Output of a DFT surrogate for materials that may not exist.

Compound & Space group & Theory & Cohesive energy of the solid [eV per atom] \\
\hline
Sr₂CuZn₂P₃ & P6₃/mmc & ML-r2SCAN+rVV10 & 3.6 \\